{"formula": "As3Ni", "sg": "Pm-3n", "xc": "ML-r2SCAN meta-GGA", "compression modulus [GPa]": 105}
{"formula": "La4TiO7", "sg": "C2/m", "xc": "ML-PBEsol+U", "electronic part of the relative permittivity (ε_el)": 6.0}